The following values are all machine-learning estimates of the named functional's results, rather than calculations or measurements. Some random noise has been added.

Q: What is the surrogate r2SCAN bulk-to-interface segregation energy for one Li atom in an interstitial position at the interface between ZrGe and Si(111) (remark: an idealized interface)? A: about -0.09 eV.
Next is the dopant-decorated vacancy Te2V in Si (Fd-3m) after capturing the Au_i defect, where surrogate HSE06 puts the attachment energy (one extra neutral interstitial joining a neutral cluster, positive if bound) at about 3.8 eV.
Surrogate r2SCAN segregation energy (final minus initial energy as the dopant leaves the semiconductor interior for the best interface site) for the Cl_i defect at the interface between amorphous Sc0.9Si0.1O1.55 and Ge(001) (remark: an idealized interface; a learned potential made the glass): -2.9 eV.
The surrogate HSE06 binding energy for Ge (Fd-3m) with a substitutional Mo atom sitting right next to substitutional Pd on the Ge site (remark: all defects neutral) is about 0.4 eV.
Evaluating the interstitial binding energy (relative to the existing neutral cluster and a distant neutral interstitial, positive if bound) for silicon containing the C interstitial attached to the dopant-decorated vacancy Te4V with surrogate HSE06 gives 1.44 eV.
System: a defect pair in SiGe (F-43m) with Cd on the Si sublattice next to the N_Ge substitutional defect; functional: surrogate HSE06; neutral-pair binding energy: 2.1 eV.
Within the surrogate r2SCAN+rVV10 approximation, the relaxed work of separation (impurity left on the energetically preferred surface) for V(110) in contact with V-ended SrVO3(001) (cubic perovskite structure) across an interface containing 10.3 atoms/nm² of Cl (remark: this method has passed no lab check, and failed one on pairs that react) takes the value 0.6 J/m2.
In this work, the binding energy (separated minus paired, all defects neutral) for SiGe (F-43m) containing substitutional Ta on the Si site and Ru at a site normally held by Si as nearest neighbours at the surrogate HSE06 level is 1.5 eV.
